According to ML-r2SCAN+rVV10, the (0001) surface of RbScGeCl6 in P312 has an IP of 5.25 eV.

According to ML-DD-RSH-CAM, Al on Zr's site in BaZrO3 in Pm-3m (remark: further charges may be stable) has a (1+/0) defect level above the top of the valence band of 1.48 eV.

At the ML-DFT-r2SCAN level, a Tb/ZnO(000-1) stack shows an areal energy density of the interface of -7.10 J m⁻².

According to ML-DFT-r2SCAN, Sr2ScSbSe6 in R-3 has a mh of 0.71 mₑ.

At the ML-DFT-PBEsol level, a neutral Zr vacancy in Li5Zr4ScN6 in C2/m (zirconium-rich environment) shows an energy of formation of 3.48 eV.

At the ML model of a dielectric-dependent hybrid + SOC level, LaScO3/La0.5Bi0.5ScO3, coherently strained to (001)-oriented PbTi0.5Ge0.5O3 (remark: this method failed a lab check) shows a band offset VBM(LaScO3) − VBM(La0.5Bi0.5ScO3) of -0.81 eV.

At the ML-r2SCAN+rVV10 level, 34.7Ga2O3-30.6In2O3-34.7SnO2 glass (mol%) (remark: a learned potential made the glass) shows a formation energy E_f of -1.86 eV per atom.

According to ML-G0W0 with spin-orbit coupling, Sr5Ga6Si11Ge3O42 in C2/c has a predicted Eg of 7.14 eV.

According to ML-RPBE, the (221) surface of Mg11Rh4In9 in Cmmm has an adsorption energy of atomic hydrogen at the GGA-RPBE level of -0.42 eV.

According to ML-r2SCAN+rVV10 with HSE06 band edges, Pm(0001)/AlGaAs2(001) [zincblende (100)] (remark: this method failed a lab check; 4f levels left out) has an n-SBH of 0.80 eV.

At the ML-DFT-r2SCAN level, a HfSn/CdZnTe2(110) stack shows an areal energy density of the interface of 0.47 J m⁻².

At the ML-r2SCAN+U and HSE06 level, LiMnO2 (lithium manganese dioxide) in P4/mmm shows an ε∞ of 4.51.

At the ML-DFT-r2SCAN level, Ni2Ir3Be4Al in P4/mmm shows a predicted Eg of 0.00 eV.

According to ML-r2SCAN+rVV10, Rb2PdSb2 in Cmcm has a predicted Eg of 0.85 eV.

At the ML-r2SCAN+rVV10 level, YReNSeF2 in P-1 shows an electron effective mass of 1.48 mₑ.

According to ML-r2SCAN+rVV10, the Au(111)/TiSi(110) (FeB structure) interface (remark: this method failed a lab check) has a work of interfacial separation per unit area of 2.42 J m⁻².